| crystal | functional | remark | result |
|---|---|---|---|
| InAs/InxAl1−xSb (x = 0.5) heterojunction, strained to In0.125Al0.875Sb (001) | ML-HSE06+SOC | this method failed a lab check | conduction band offset (In0.5Al0.5Sb relative to InAs) 1.34 eV |
| AlxGa1−xN (x = 0.375)/InxAl1−xN (x = 0.1875) heterojunction, strained to AlN (0001) | ML-HSE06+SOC | this method failed a lab check | conduction band offset (In0.1875Al0.8125N relative to Al0.375Ga0.625N) -0.25 eV |
| Al0.8125Ga0.1875As0.125P0.875/GaAs1−xSbx (x = 0.4375) heterojunction, strained to InP (001) | ML-HSE06+SOC | this method failed a lab check | conduction band offset (GaAs0.5625Sb0.4375 relative to Al0.8125Ga0.1875As0.125P0.875) 0.13 eV |
| Al0.3125Ga0.6875As0.75Sb0.25/In0.3125Al0.6875As0.5625Sb0.4375 heterojunction, strained to InP (001) | ML-HSE06+SOC | this method failed a lab check | conduction band offset (In0.3125Al0.6875As0.5625Sb0.4375 relative to Al0.3125Ga0.6875As0.75Sb0.25) 0.37 eV |
| GaAs1−xSbx (x = 0.5625)/Al0.4375Ga0.5625As0.5625P0.4375 heterojunction, strained to InP (110) | ML-HSE06+SOC | this method failed a lab check | conduction band offset (Al0.4375Ga0.5625As0.5625P0.4375 relative to GaAs0.4375Sb0.5625) -0.02 eV |
| ZnS0.25Se0.6875Te0.0625/Al0.75Ga0.25As0.0625Sb0.9375 heterojunction, strained to GaAs (110) | ML-HSE06+SOC | this method failed a lab check | conduction band offset (Al0.75Ga0.25As0.0625Sb0.9375 relative to ZnS0.25Se0.6875Te0.0625) -0.07 eV |
| ZnxMg1−xS (x = 0.625)/GaAs1−xPx (x = 0.3125) heterojunction, strained to Al0.75Ga0.25P (001) | ML-HSE06+SOC | this method failed a lab check | conduction band offset (GaAs0.6875P0.3125 relative to Zn0.625Mg0.375S) 0.02 eV |
| In0.8125Ga0.1875As0.5625P0.4375/In0.625Al0.375P0.5Sb0.5 heterojunction, strained to GaAs0.4375P0.5625 (001) | ML-HSE06+SOC | this method failed a lab check | conduction band offset (In0.625Al0.375P0.5Sb0.5 relative to In0.8125Ga0.1875As0.5625P0.4375) 0.20 eV |
| Zn0.25Cd0.75S0.875Se0.125/CdS heterojunction, strained to Hg0.3125Cd0.6875S (001) | ML-HSE06+SOC | this method failed a lab check | conduction band offset (CdS relative to Zn0.25Cd0.75S0.875Se0.125) -0.15 eV |
| Zn0.75Mg0.25Se/Al0.125Ga0.875As on InP(001) | ML-HSE06+SOC | this method failed a lab check | conduction band offset (Al0.125Ga0.875As relative to Zn0.75Mg0.25Se) -0.30 eV |
| Zn0.9375Mg0.0625S0.125Se0.875/AlxGa1−xAs (x = 0.5625) heterojunction, strained to GaAs (110) | ML-HSE06+SOC | this method failed a lab check | conduction band offset (Al0.5625Ga0.4375As relative to Zn0.9375Mg0.0625S0.125Se0.875) 0.37 eV |
| In0.1875Ga0.8125As0.0625Sb0.9375/GaAs1−xSbx (x = 0.9375) heterojunction, strained to GaSb (001) | ML-HSE06+SOC | this method failed a lab check | conduction band offset (GaAs0.0625Sb0.9375 relative to In0.1875Ga0.8125As0.0625Sb0.9375) 0.07 eV |
| ZnO/Mg0.0625Cd0.125Zn0.8125O heterojunction, strained to GaN (0001) | ML-HSE06+SOC | this method failed a lab check | conduction band offset (Mg0.0625Cd0.125Zn0.8125O relative to ZnO) -0.24 eV |
| InxGa1−xAs (x = 0.8125)/CdxMg1−xSe (x = 0.3125) heterojunction, strained to GaSb (110) | ML-HSE06+SOC | this method failed a lab check | conduction band offset (Cd0.3125Mg0.6875Se relative to In0.8125Ga0.1875As) 0.95 eV |
| InxGa1−xAs (x = 0.5)/In0.75Al0.25As0.6875P0.3125 heterojunction, strained to InP (001) | ML-HSE06+SOC | this method failed a lab check | conduction band offset (In0.75Al0.25As0.6875P0.3125 relative to In0.5Ga0.5As) 0.30 eV |
| AlAs/Al0.25Ga0.75P on GaAs0.3125P0.6875(001) | ML-HSE06+SOC | this method failed a lab check | conduction band offset (Al0.25Ga0.75P relative to AlAs) 0.22 eV |
| GaAs0.375Sb0.625/GaAs on AlAs0.75Sb0.25(001) | ML-HSE06+SOC | this method failed a lab check | conduction band offset (GaAs relative to GaAs0.375Sb0.625) -0.29 eV |
| Zn0.125Cd0.875S0.125Se0.875/InxAl1−xAs (x = 0.4375) heterojunction, strained to InP (001) | ML-HSE06+SOC | this method failed a lab check | conduction band offset (In0.4375Al0.5625As relative to Zn0.125Cd0.875S0.125Se0.875) 0.66 eV |
| In0.25Al0.3125Ga0.4375N/AlxGa1−xN (x = 0.875) heterojunction, strained to In0.125Al0.875N (0001) | ML-HSE06+SOC | this method failed a lab check | conduction band offset (Al0.875Ga0.125N relative to In0.25Al0.3125Ga0.4375N) 1.48 eV |
| InxGa1−xAs (x = 0.875)/In0.5Al0.5As0.875Sb0.125 heterojunction, strained to AlP (110) | ML-HSE06+SOC | this method failed a lab check | conduction band offset (In0.5Al0.5As0.875Sb0.125 relative to In0.875Ga0.125As) 0.40 eV |
| HgxZn1−xSe (x = 0.25)/InP heterojunction, strained to InP (001) | ML-HSE06+SOC | this method failed a lab check | conduction band offset (InP relative to Hg0.25Zn0.75Se) 0.16 eV |
| GaAs1−xPx (x = 0.75)/AlxGa1−xP (x = 0.9375) heterojunction, strained to AlAs0.875Sb0.125 (001) | ML-HSE06+SOC | this method failed a lab check | conduction band offset (Al0.9375Ga0.0625P relative to GaAs0.25P0.75) -0.33 eV |
| In0.125Al0.125Ga0.75As0.375Sb0.625/InxAl1−xP (x = 0.875) heterojunction, strained to InP (001) | ML-HSE06+SOC | this method failed a lab check | conduction band offset (In0.875Al0.125P relative to In0.125Al0.125Ga0.75As0.375Sb0.625) -0.13 eV |
| Al0.0625Ga0.9375As0.3125P0.6875/In0.5Al0.125Ga0.375As0.5P0.5 heterojunction, strained to Al0.5625Ga0.4375P (001) | ML-HSE06+SOC | this method failed a lab check | conduction band offset (In0.5Al0.125Ga0.375As0.5P0.5 relative to Al0.0625Ga0.9375As0.3125P0.6875) -0.28 eV |
| InxGa1−xSb (x = 0.25)/InP heterojunction, strained to GaP0.1875Sb0.8125 (001) | ML-HSE06+SOC | this method failed a lab check | conduction band offset (InP relative to In0.25Ga0.75Sb) -0.39 eV |
| InAs1−xSbx (x = 0.0625)/GaAs1−xSbx (x = 0.875) heterojunction, strained to InP (110) | ML-HSE06+SOC | this method failed a lab check | conduction band offset (GaAs0.125Sb0.875 relative to InAs0.9375Sb0.0625) 0.79 eV |
| ZnxCd1−xSe (x = 0.375)/GaAs heterojunction, strained to InP (110) | ML-HSE06+SOC | this method failed a lab check | conduction band offset (GaAs relative to Zn0.375Cd0.625Se) -0.08 eV |
| GaAs/Si on Ge(001) | ML-HSE06+SOC | this method failed a lab check | conduction band offset (Si relative to GaAs) -0.69 eV |
| Zn0.875Mg0.125S0.0625Se0.9375/GaAs heterojunction, strained to GaAs (001) | ML-HSE06+SOC | this method failed a lab check | conduction band offset (GaAs relative to Zn0.875Mg0.125S0.0625Se0.9375) -0.12 eV |
| Si1−xSnx (x = 0.09375)/Si1−xGex (x = 0.75) heterojunction, strained to Si (001) | ML-HSE06+SOC | this method failed a lab check | conduction band offset (Si0.25Ge0.75 relative to Si0.90625Sn0.09375) 0.31 eV |
| In0.125Ga0.875As/Al0.4375Ga0.5625As0.8125P0.1875 on GaAs(001) | ML-HSE06+SOC | this method failed a lab check | conduction band offset (Al0.4375Ga0.5625As0.8125P0.1875 relative to In0.125Ga0.875As) 0.45 eV |
| InxAl1−xAs (x = 0.9375)/CdSe1−xTex (x = 0.1875) heterojunction, strained to GaSb (001) | ML-HSE06+SOC | this method failed a lab check | conduction band offset (CdSe0.8125Te0.1875 relative to In0.9375Al0.0625As) 0.30 eV |